Estimates, from a fitted model

Each compound, then its ML-estimated band gap energy [eV]
LiLuS2, 3.7
NaH5N2, 4.2
Li3In3SO9, 4.3
FeNb2O5.85N0.09B0.01, 1.7
CaCuS3Sc, 2.2
Ag2S2Sr, 2.1
FHg3PS4 (#186), 2.6
La2.69Ca0.31OsO7, 1.3